ML-r²SCAN predicts that Yb₃Li₈ (space group P3̄1m) has a resistivity times mean free path of 21.7 ×10⁻¹⁶ Ω m².